A fitted model's guesses (not calculations)

ML-r2SCAN with hybrid band edges run on amorphous Ti1O1.22N0.52 on monolayer MoS2 (remark: a learned potential made the glass; this method failed a lab check) finished: conduction-edge offset (insulator minus the semiconductor) = 0.3 eV